## amorphous SiO₁.₄₅N₀.₃₆/3C-SiC interface
ML-r2SCAN with hybrid band edges results
remark: a learned potential made the glass; this method failed a lab check
electron barrier: 3.54 eV